Estimated by a model fitted to DFT

At the ML-estimated r2SCAN+rVV10 level, Pm-3m LuPd(110) on Pnma NaMgF3(001) (remark: this method failed a lab check: work of separation) shows an interface separation energy of 0.9 J m-2.
At the ML-estimated r2SCAN+rVV10 level, the NbB(010)/Ta(100) interface shows an interface separation energy of 6.9 J m-2.
At the ML-estimated r2SCAN+rVV10 level, the Rb₂S(110)/CaMoO₄(001) interface shows an interface separation energy of 0.5 J m-2.
According to ML-estimated r2SCAN+rVV10, P-6m2 ZrTe(10-11) on Pm-3m SrMg(111) has an interface separation energy of 1.7 J m-2.
At the ML-estimated r2SCAN+rVV10 level, Pnma ZrPtGe(100) on P-43m Cu3VSe4(100) (remark: this method failed a lab check: work of separation) shows an interface separation energy of 2.6 J m-2.
According to ML-estimated r2SCAN+rVV10, the KCl(100)/MgSe₂(100) interface has an interface separation energy of 0.3 J m-2.
According to ML-estimated r2SCAN+rVV10, Nb(110) on Si3N4(0001) (β-silicon nitride structure) (remark: this method failed its lab check) has a work of interfacial separation per unit area of 3.4 J m-2.
According to ML-estimated r2SCAN+rVV10, the CoF₂(100)/HgCdO₂(100) interface has an interface separation energy of 0.8 J m-2.
According to ML-estimated r2SCAN+rVV10, the TaSi₂(101̄0)/Ti₃B₄(001) interface has an interface separation energy of 3.7 J m-2.
According to ML-estimated r2SCAN+rVV10, Pm-3m Fe4N(110) on Fddd Sc2S3(001) (remark: this method failed a lab check: work of separation) has an interface separation energy of 1.9 J m-2.
At the ML-estimated r2SCAN+rVV10 level, the YAg(110)/PdAs₂(110) interface shows an interface separation energy of 2.7 J m-2.
According to ML-estimated r2SCAN+rVV10, the TmTl(110)/Sr₃P₂O₈(011̄2) interface (remark: this method failed a lab check: work of separation) has an interface separation energy of 1.4 J m-2.
According to ML-estimated r2SCAN+rVV10, the LaMg₃(100)/TaTe₂(201̄) interface has an interface separation energy of 1.5 J m-2.
At the ML-estimated r2SCAN+rVV10 level, the Pd₁₃Te₃(100)/NiSb₂(101) interface shows an interface separation energy of 2.3 J m-2.
According to ML-estimated r2SCAN+rVV10, the Pt₃Si(111̄)/OsAs₂(010) interface (remark: this method failed a lab check: work of separation) has an interface separation energy of 2.5 J m-2.
According to ML-estimated r2SCAN+rVV10, the hexagonal Co(101̄1)/Sr₄P₂O(101) interface (remark: this method failed a lab check: work of separation) has an interface separation energy of 1.8 J m-2.
At the ML-estimated r2SCAN+rVV10 level, the FeAl₆(001)/HfB₂(101̄1) interface shows an interface separation energy of 2.9 J m-2.
At the ML-estimated r2SCAN+rVV10 level, a film of RuAl(110) on Sc-terminated ScB₂(0001) (remark: this method has passed no lab check, and failed one on pairs that react) shows a work of interfacial separation per unit area of 3.9 J m-2.
According to ML-estimated r2SCAN+rVV10, the PdHg(111)/Pt₃Si(111̄) interface has an interface separation energy of 2.7 J m-2.
According to ML-estimated r2SCAN+rVV10, the TiRu(110)/KAuO₂(011) interface (remark: this method failed a lab check: work of separation) has an interface separation energy of 4.1 J m-2.
At the ML-estimated r2SCAN+rVV10 level, the MgSiAs₂(101)/TiPtGe(100) interface shows an interface separation energy of 1.9 J m-2.
At the ML-estimated r2SCAN+rVV10 level, a film of Os(0001) on LaGaO₃(120) (remark: this method failed a lab check: a work of adhesion's change between two substrates) shows a work of interfacial separation per unit area of 1.5 J m-2.
At the ML-estimated r2SCAN+rVV10 level, In(101) on Ta-ended TaN(0001) (ε-TaN structure) (remark: this method has passed no lab check, and failed one on pairs that react) shows a work of interfacial separation per unit area of 3.5 J m-2.
At the ML-estimated r2SCAN+rVV10 level, the ScGe₂(010)/TaAs₂(201̄) interface shows an interface separation energy of 2.3 J m-2.
At the ML-estimated r2SCAN+rVV10 level, the Ti₃AlC₂(0001)/NbAs(101) interface shows an interface separation energy of 3.7 J m-2.
At the ML-estimated r2SCAN+rVV10 level, Nb(110) on VSi2(0001) (C40 structure) (remark: this method has passed no lab check, and failed one on pairs that react) shows a work of interfacial separation per unit area of 4.6 J m-2.
According to ML-estimated r2SCAN+rVV10, the LaS(100)/Ba₂BiSbO₆(112̄0) interface (remark: this method failed a lab check: work of separation) has an interface separation energy of 1.9 J m-2.
At the ML-estimated r2SCAN+rVV10 level, the SiO₂(101) (P4₁2₁2)/NdBO₃(100) interface shows an interface separation energy of 2.7 J m-2.
According to ML-estimated r2SCAN+rVV10, the LiZn(111)/Cr₂AlC(0001) interface has an interface separation energy of 2.8 J m-2.
At the ML-estimated r2SCAN+rVV10 level, the TiSi₂(010) (Cmcm)/ThOSe(001) interface (remark: this method failed a lab check: work of separation) shows an interface separation energy of 1 J m-2.
According to ML-estimated r2SCAN+rVV10, the Pb₂OClF(010)/BaZrN₂(001) interface has an interface separation energy of 0.4 J m-2.
According to ML-estimated r2SCAN+rVV10, the Al(100)/Nb₃Ge(100) interface has an interface separation energy of 3.9 J m-2.